Estimated by a model fitted to DFT

crystal	functional	remark	work of separation [J/m²]
tetragonal CrO2(101)/cubic NbO(100)	ML-predicted r2SCAN+rVV10	-	3.81
TiN(001)/LiGaO2(010) (β-NaFeO2 structure) stack	ML-predicted r2SCAN+rVV10	this method failed a lab check: a work of adhesion's change between two substrates	1.32
orthorhombic MoO3(100)/cubic perovskite KMgH3(110)	ML-predicted r2SCAN+rVV10	-	0.57
orthorhombic Cu2SnTe3(010)/L12 Ni3Si(110)	ML-predicted r2SCAN+rVV10	-	2.4